- rhombohedral SrCaSe2 in R-3m, No. 166: ML-r²SCAN and r²SCAN+rVV10 static dielectric constant ε_0 10.5
- triclinic ScVFe2As2O12 in P-1, No. 2: ML-r²SCANh static dielectric constant ε_0 21.0
- La2SnO5 in Pnma: ML-r²SCANh static dielectric constant ε_0 18.2
- cubic TbCu3Fe4O12 in Im-3, No. 204: ML-r²SCAN+U, with HSE06's ε∞ static dielectric constant ε_0 29.4
- tetragonal Th3Ga2Si3N10 in P4/ncc, No. 130: ML-r²SCANh static dielectric constant ε_0 19.7
- monoclinic Fe2GeO5 in C2/c, No. 15: ML-r2SCAN static dielectric constant ε_0 18.5
- ZnO2 in Pa-3: ML-r²SCAN+U+rVV10 static dielectric constant ε_0 9.8
- CuMg28MnO32 in P4/mmm: ML-r²SCAN and HSE06 static dielectric constant ε_0 10.5
- tetragonal Ca4Al2SbAsSe3 in P-4, No. 81: ML-r2SCAN static dielectric constant ε_0 14.6
- orthorhombic K4Ag2AsP in Amm2, No. 38: ML-r²SCAN and r²SCAN+rVV10 static dielectric constant ε_0 10.3
- AlTa2O6 in P42/mnm: ML-r2SCAN static dielectric constant ε_0 27.4
- monoclinic NaAs3Se5 in C2/m, No. 12: ML-r²SCAN+rVV10 static dielectric constant ε_0 96